Output of a DFT surrogate for known or invented materials.

Calculations on tetragonal In2Te2Se (space group I41md) with ML-r2SCAN+rVV10 shifted to the HSE06 gap yield a refractive index at 589 nm (along c) of 2.82.
Calculations on triclinic Zn5Si5Ag10S12O8 (space group P-1) with ML-r2SCAN shifted to the HSE06 gap yield a refractive index at 589 nm (along c) of 2.35.
Calculations on orthorhombic NiCd3UCaSe4S2 (space group Cmcm) with ML-r2SCAN shifted to the HSE06 gap yield a refractive index at 589 nm (along c) of 3.06.
Calculations on orthorhombic PuBaSe3 (space group Pnma) with ML-r2SCAN+rVV10 shifted to the HSE06 gap yield a refractive index at 589 nm (along c) of 2.68.
With ML-r2SCAN shifted to the HSE06 gap, we obtain for tetragonal AlHg2LiSe4 (space group I-42m) a refractive index at 589 nm (along c) of 2.87.
With ML-r2SCAN+rVV10 shifted to the HSE06 gap, we obtain for Rb2MgTiS4 (space group Fddd) a refractive index at 589 nm (along c) of 2.05.
Calculations on orthorhombic Mn3Mg2O8 (space group Pmn21) with ML-r2SCAN+U shifted to the HSE06 gap yield a refractive index at 589 nm (along c) of 2.26.
With ML-r2SCAN+rVV10 shifted to the HSE06 gap, we obtain for tetragonal SrCs2At2Cl2 (space group I4/mmm) a refractive index at 589 nm (along c) of 1.84.
Calculations on orthorhombic tin monoxide (space group P212121) with ML-r2SCAN shifted to the HSE06 gap yield a refractive index at 589 nm (along c) of 2.94.
Calculations on PrY2H9O9 (space group Pm) with ML-r2SCAN shifted to the HSE06 gap yield a refractive index at 589 nm (along c) of 1.70.
With ML-r2SCAN+rVV10 shifted to the HSE06 gap, we obtain for orthorhombic PdNaRbSb2 (space group Cmcm) a refractive index at 589 nm (along c) of 3.37.
With ML-r2SCAN shifted to the HSE06 gap, we obtain for orthorhombic Ca3O6Se (space group Cmc21) a refractive index at 589 nm (along c) of 1.81.
With ML-r2SCAN+rVV10 shifted to the HSE06 gap, we obtain for trigonal Nb3SeI6Br (space group P3m1) a refractive index at 589 nm (along c) of 3.08.
Calculations on Cs4KCeSn2F13 (space group I-4) with ML-r2SCAN shifted to the HSE06 gap yield a refractive index at 589 nm (along c) of 1.63.
With ML-r2SCAN shifted to the HSE06 gap, we obtain for trigonal ScYO2GeN2 (space group P3m1) a refractive index at 589 nm (along c) of 2.25.
Calculations on tetragonal Ca5As3F (space group I4/mcm) with ML-r2SCAN+rVV10 shifted to the HSE06 gap yield a refractive index at 589 nm (along c) of 3.46.
Calculations on Rb3CaEu3BeI13 (space group Imma) with ML-r2SCAN+rVV10 shifted to the HSE06 gap yield a refractive index at 589 nm (along c) of 1.83.
Calculations on trigonal MnSrTeO6 (space group P312) with ML-r2SCAN+U shifted to the HSE06 gap yield a refractive index at 589 nm (along c) of 1.93.
With ML-r2SCAN shifted to the HSE06 gap, we obtain for CaPdF6 (space group R-3m) a refractive index at 589 nm (along c) of 1.81.
With ML-r2SCAN+rVV10 shifted to the HSE06 gap, we obtain for orthorhombic ZnSrBaSb2 (space group Cmc21) a refractive index at 589 nm (along c) of 4.03.
Calculations on Ba2ScAlAg2S6 (space group P-1) with ML-r2SCAN shifted to the HSE06 gap yield a refractive index at 589 nm (along c) of 2.51.
With ML-r2SCAN+rVV10 shifted to the HSE06 gap, we obtain for orthorhombic Ag3Dy2RbTe5 (space group Cmcm) a refractive index at 589 nm (along c) of 3.61.
Calculations on Fr3Te2At3I8Br6 (space group Pnma) with ML-r2SCAN shifted to the HSE06 gap + SOC yield a refractive index at 589 nm (along c) of 3.48.
Calculations on monoclinic lanthanum oxyhydroxide (space group P21/m) with ML-r2SCAN shifted to the HSE06 gap yield a refractive index at 589 nm (along c) of 1.89.